Estimated by a model fitted to DFT

compound  functional  remark  interfacial work of separation [J/m²]
tetragonal YSi2(103) on top of monoclinic CuAl(10-1)  estimated r²SCAN+rVV10  -  2.1
P-62m TaN(11-20) on R-3m RbYS2(10-14)  estimated r²SCAN+rVV10  this method failed a lab check: work of separation  0.8
cubic SrHg(110) on top of rhombohedral AlF3(10-14)  estimated r²SCAN+rVV10  this method failed a lab check: work of separation  1
cubic TmMg(110) on top of hexagonal MnBi(10-10)  estimated r²SCAN+rVV10  -  1.8
Ca(111) on V-ended VB2(0001) (aluminium diboride structure)  estimated r²SCAN+rVV10  this method has passed no lab check, and failed one on pairs that react  2.1
trigonal Ti3O(0001) on top of cubic AuZn(110)  estimated r²SCAN+rVV10  -  3.8
cubic Ir(111) on top of tetragonal Mn3Ga(001)  estimated r²SCAN+rVV10  -  5.2
rhombohedral NaInSe2(01-12) on top of hexagonal CdS(0001)A  estimated r²SCAN+rVV10  -  1.3
fcc Rh(111) on top of hexagonal Nb5N6(10-12)  estimated r²SCAN+rVV10  -  3.1
cubic YPt3(100) on top of cubic Ag2O(100)  estimated r²SCAN+rVV10  this method failed a lab check: work of separation  3.2
CoAl(110)/LaGaO3(010)  estimated r²SCAN+rVV10  this method failed a lab check: a work of adhesion's change between two substrates  2.3
fcc Ag(100) on top of CrB-type TaB(111)  estimated r²SCAN+rVV10  -  2.7
La(111)/Nb-terminated Nb2AlC(0001)  estimated r²SCAN+rVV10  this method has passed no lab check, and failed one on pairs that react  3.1
orthorhombic Cs2P3(001) on top of hexagonal GaN(10-10)  estimated r²SCAN+rVV10  -  0.4
orthorhombic FeAl3Si2(001) on top of hexagonal V2AlC(0001)  estimated r²SCAN+rVV10  -  4.1
tetragonal VNi3(001) on top of cubic RbBr(100)  estimated r²SCAN+rVV10  this method failed a lab check: work of separation  0.6